Approximate values from a learned model for known or invented materials

ML-r2SCAN gives a-SiAlTaON (20 at.% Si, 11.1 at.% Al, 4.6 at.% Ta, 56.6 at.% O and 7.7 at.% N) (remark: a learned potential made the glass) a form. energy of -2.7 eV per atom.
ML-r2SCAN+D3 gives a-Ge-S-Ga-As (29 at.% S, 21 at.% Ga and 7 at.% As, balance Ge) (remark: a learned potential made the glass) a form. energy of -0.2 eV per atom.